Estimates from a network trained on simulations for real and hypothetical materials:

amorphous As93Ti7 oxide by ML-DFT (r2SCAN) (remark: a learned potential made the glass) -> predicted electronic band gap taking tail states into account 3.18 eV